| Formula | Space group | Theory | Result |
|---|---|---|---|
| TiAlRh2Mg4 | #47 | ML-r²SCAN | plasma frequency 3.48 eV |
| Hf2PtAl3 | R-3m | ML-r²SCAN, from the Fermi surface | mean plasma frequency 3.73 eV |
| ordered Sc4Si0.5Sn0.5Ru3 | #166 | ML-r²SCAN | plasma frequency 3.59 eV |
| Sn2AgRh3 | #12 | ML-r²SCAN | plasma frequency 3.82 eV |